* Cd3Ga3SbSi2O14 [P321]: ML-r2SCAN shifted to the HSE06 gap ordinary index n_o at 589 nm (E ⊥ c) 1.83
* rhombohedral K2Sr(SeO3)2 [#166]: ML-r2SCAN shifted to the HSE06 gap ordinary index n_o at 589 nm (E ⊥ c) 1.77
* hexagonal yttrium trihydroxide [#176]: ML-r2SCAN shifted to the HSE06 gap ordinary index n_o at 589 nm (E ⊥ c) 1.74
* RbTaF6 [I-4m2]: ML-r2SCAN shifted to the HSE06 gap ordinary index n_o at 589 nm (E ⊥ c) 1.44